Compound & Space group & Functional & K0 [GPa] \\
\hline
In4GeSb2Te & I-42m & ML-DFT (r2SCAN) & 42.8 \\